Surrogate-model predictions

When the ScGe2 (021)/hexagonal MoS2 (0001) interface is calculated with surrogate r2SCAN+rVV10 (remark: this method failed a lab check: work of separation), the work of separation is 0.39 J/m². When P4/mbm V3B2(110) on R-3m RbTbS2(10-14) is calculated with surrogate r2SCAN+rVV10 (remark: this method failed a lab check: work of separation), the work of separation is 2.08 J/m². When I4/m Ga2Te5(100) on R-3m TlBiS2(0001) is calculated with surrogate r2SCAN+rVV10, the work of separation is 0.24 J/m². When the Al (100)/SnO2 (100) interface is calculated with surrogate r2SCAN+rVV10 (remark: this method failed a lab check: work of separation), the work of separation is 2.67 J/m².